Estimates for ideal, clean interfaces

Within ML-predicted r2SCAN+rVV10, F-43m ZnTe(111)B on R-3m Sb2Te2Se(0001) is found to have a work of separation of 0.3 J/m².
Within ML-predicted r2SCAN+rVV10, a film of cubic iron monosilicide (110) on rhombohedral boron subarsenide (0001) is found to have a work of separation of 2.9 J/m².
Within ML-predicted r2SCAN+rVV10, a film of rhombohedral Ti8C5(01-15) on tetragonal iron palladium (001) is found to have a work of separation of 4.5 J/m².
a film of cubic vanadium nitride (100) on sulvanite-type copper vanadium selenide (100) was studied in ML-predicted r2SCAN+rVV10 (remark: this method failed a lab check: work of separation), where its work of separation equals 1 J/m².
Within ML-predicted r2SCAN+rVV10, Pnma IrGe(011) on Cmcm CrB(010) is found to have a work of separation of 3.6 J/m².
a film of monoclinic copper germanium sulfide (010) on rhombohedral Ba3W2O9(01-12) was studied in ML-predicted r2SCAN+rVV10, where its work of separation equals 0.7 J/m².
Within ML-predicted r2SCAN+rVV10, a film of orthorhombic Nb3B4(001) on NaCl-type thorium monophosphide (100) is found to have a work of separation of 2.6 J/m².
a film of hexagonal holmium(10-10) on orthorhombic Y3Ge5(001) was studied in ML-predicted r2SCAN+rVV10, where its work of separation equals 2.6 J/m².
Within ML-predicted r2SCAN+rVV10, a film of monoclinic Ni3Sn4(001) on cubic YPt3(110) is found to have a work of separation of 3.3 J/m².
a film of rutile-type iridium oxide (110) on monoclinic lanthanum niobate (110) was studied in ML-predicted r2SCAN+rVV10 (remark: this method failed a lab check: work of separation), where its work of separation equals 1.5 J/m².
a film of hexagonal YGa2(0001) on cubic yttrium nitride (100) was studied in ML-predicted r2SCAN+rVV10 (remark: this method failed a lab check: work of separation), where its work of separation equals 1.5 J/m².
a film of FeSi-type PdGa(111) on cubic ceria(111) was studied in ML-predicted r2SCAN+rVV10 (remark: this method failed a lab check: work of separation), where its work of separation equals 1.3 J/m².
P63/mmc Ru(0001) on P63/mmc Zr(10-11) was studied in ML-predicted r2SCAN+rVV10, where its work of separation equals 5.1 J/m².
a film of rhombohedral Bi4Se3(0001) on hexagonal scandium oxysulfide (0001) was studied in ML-predicted r2SCAN+rVV10 (remark: this method failed a lab check: work of separation), where its work of separation equals 0.3 J/m².
a film of hexagonal holmium(10-10) on orthorhombic vanadium monoboride (010) was studied in ML-predicted r2SCAN+rVV10, where its work of separation equals 3.9 J/m².
Within ML-predicted r2SCAN+rVV10, I-42m Cu2CdGeSe4(103) on R-3m Ba3P2O8(01-15) is found to have a work of separation of 0.7 J/m².